formula; symmetry; system; method; remark; result
Lu4V9Sb3Mo4O48; Cm, No. 8; -; ML-DFT (r2SCAN); -; rigidity modulus 30.6 GPa
Ca2ZnN2(110) on Bi2TeO5(100); -; -; ML-r²SCAN+rVV10; this method failed a lab check; separation work 0.93 J/m^2
SrCuAsSe3; P2_1/m, No. 11; C_{As}, growth conditions most conducive to defect formation; ML-r²SCAN with HSE06 band edges; further charges may be stable; E_form (EF at midgap) 2.78 eV
C3H7CdNO6; Pna2_1, No. 33; Cl_{O}; ML-r²SCAN with HSE06 band edges; further charges may be stable; charge-state transition level (0/+) referenced to the VBM 3.18 eV